Estimated by a model fitted to DFT

Crystal & Symmetry & Case & Method & Remark & Result \\
\hline
HfO2 & - & Ru on interstitial sites in charge state 0, monoclinic & ML-predicted r2SCAN & - & activation energy for migration 2.63 eV \\
alpha-Al2O3 & R-3c & complex of Se substituting for O and S on the O sublattice at nearest-neighbour separation & surrogate HSE06 & shallow levels aren't counted & transition level for +3/+2 relative to the VBM 1.07 eV \\
wurtzite GaN & - & complex of a single Ti atom replacing Ga and a single Hf atom replacing Ga at nearest-neighbour separation & ML-HSE06 & - & binding energy (positive if they attract) (Fermi level at mid-gap) -0.35 eV \\
4H-silicon carbide & P6$_3$mc, hexagonal & interstitial vanadium atom paired with Ti at the Si position & surrogate HSE06 & - & binding energy (positive if they attract) (between neutral defects) 1.07 eV \\
monoclinic ZrO2 & - & K on Zr's site next to interstitial H & ML-HSE06 & - & binding energy (positive if they attract) (between neutral defects) 4.69 eV \\
wurtzite AlN & - & 1NN complex of substitutional Mn on the Al site with the Y-on-Al substitution & ML-HSE06 & - & equilibrium binding energy at the conduction band's bottom 0.06 eV \\
hafnon, HfSiO4 & - & Y at a site normally held by Si adjacent to the Zn_Hf substitutional defect & surrogate HSE06 & shallow levels aren't counted & thermodynamic charge transition level (-2/-3) from the valence band 2.35 eV \\
wurtzite ZnO & - & nitrogen atom at an interstitial site beside substitutional tellurium on the oxygen sublattice & surrogate HSE06 & - & stabilization energy of the pair in Te_O(0) + N_i(-1) → Te_O–N_i(-1) -0.02 eV \\
zinc-blende AlAs & - & nearest-neighbour configuration of an interstitial Cl atom and a single F atom replacing As & ML-predicted HSE06 & - & binding energy (Fermi level at the valence band's top) 0.22 eV \\
bixbyite In2O3 & - & F on O's site next to In on O's site & surrogate HSE06 & - & pair binding energy at total charge +6 -1.23 eV \\
zinc-blende CdTe & F-43m & iodine at a tellurium site paired with indium in place of one cadmium atom & ML-HSE06 & - & binding energy of the +2 complex -0.32 eV \\
silicon & - & complex of S occupying one Si site and a single Cu interstitial at nearest-neighbour separation & surrogate HSE06 & shallow levels aren't counted & location of ε(+1/0) above the valence band edge 0.83 eV \\